Rough figures, taken from calculations and perturbed at random.

The approximate r²SCAN+rVV10 with HSE06 band edges functional places the E_c(BaTe) - E_c(HfZrO4) for Fm-3m BaTe(100) on P-1 HfZrO4(001) [baddeleyite (001)] at -1.1 eV.
Note on R-3m Bi2Te3(0001) on F-43m ZnTe(111)B: interface separation energy with approximate r²SCAN+rVV10 is 0.50 J m-2.
Modelling Fm-3m PbSe(100) on P-3m1 HfS2(0001) with approximate r²SCAN+rVV10, one finds that the interface separation energy is 0.3 J m-2.
Property: free energy of solute segregation to grain boundaries; system: the Al host with Au solute at T = 750 K; approximate r2SCAN meta-GGA value: about -0.5 eV.
Going by approximate r2SCAN meta-GGA, the barrier to long-range migration in three dimensions for Sb migration by the interstitial mechanism in Y3Al5O12 (Ia-3d, garnet, charge -1) (remark: In r2SCAN a form with the displaced host atom further from the guest, or the host further rearranged, lies up to 0.4 eV below the lowest compact form; The lowest form's or the saddle's largest moves, in the smaller cell and then in HSE06, add up to over 0.8 Å, so HSE06's value is less sure) should be 0.5 eV.
Modelling the O_i–Ti_Ga center in monoclinic Ga2O3 with approximate HSE06 hybrid DFT, one finds that the binding energy for Fermi level in the middle of the gap (positive if bound) is 0.05 eV.
For the energy of segregation from the bulk of sample 4 of the junction between amorphous Ti0.62(Si,Ge)0.38 and the underlying Si0.5Ge0.5 with one As atom in an interstice of the film (site 1, coordination shell of 4 Ti, 2 Ge and 1 Si), approximate HSE06 with spin–orbit coupling yields about -1.01 eV.
With exchange and correlation described by approximate r2SCAN meta-GGA, the E_m (3D, upper bound) for nitrogen hopping between interstitial positions in bulk 2H-WS2 (P6_3/mmc, 1- charge state) is about 3.29 eV.
The table lists the approximate HSE06 hybrid DFT solute energy relative to the main interface site (substituted for Ge, second atomic layer on the Si0.5Ge0.5 side) for Bi substituting for Ge or Si at the interface between Si0.5Ge0.5 and the Ge(001) substrate (1.55×10¹⁴ per cm²) (remark: the alloy is an ordered stand-in) as about 0.03 eV.
The table lists the approximate r2SCAN meta-GGA E_f^vac for migration of the Cu_Rh–V_Rh pair in fcc Rh (Fm-3m) as about 1.9 eV.
Note that the approximate HSE06 hybrid DFT transfer energy from bulk Si to bulk Ge for the Ge/Si(110) heterojunction with Pb on an interfacial Ge or Si site (1.59×10¹⁴ per cm²) is 0.03 eV.
If you need the interfacial segregation energy relative to bulk GaN for Sb in place of N at the interface of In0.25Ga0.75N on GaN(0001) (2.85×10¹⁴ per cm²), approximate HSE06 hybrid DFT gives about -0.59 eV.
The approximate HSE06 hybrid DFT ε(0/-) − E_v for the H_i–V_Hf center in ordered Hf0.5Zr0.5O2 (Pc, an ordered alloy) (remark: the host may rearrange around v_Hf–H_i(0)) is 1.76 eV.
In the approximate HSE06 hybrid DFT description of In on Ga's site next to a vacancy of N in wurtzite GaN (P63mc), the ε(3+/2+) − E_v is 0.2 eV.
The entry for migration of the Zn_Al–V_Al pair in wurtzite AlN (P6_3mc, 4- charge state) (remark: The guest and the vacancy have formal charges of one sign, so they may repel, and be kept together only by the definition) records the approximate HSE06 hybrid DFT maximum saddle-point energy of jumps in which the solute moves as 1.91 eV.
